Task: estimate the ML-r2SCAN result for In8Pd6Mg(0001) surface (R-3).
Answer: γ_surf 1.00 J/m²

Task: estimate the ML-r²SCAN+rVV10 result for PaBiCl8 (Pnma).
Answer: heat of formation -1.76 eV per atom

Q: What does ML-r²SCAN+rVV10 give for CrUHoTeSe3 (Amm2)?
A: The plasma frequency is 1.46 eV.

Q: What does an ML model of a learned potential give for Si–Sc–Ta–O–N glass (18 at.% Si, 14.2 at.% Sc, 6.1 at.% Ta, 40.1 at.% O and 21.6 at.% N)?
A: The mass per unit volume is 4.18 g/cc.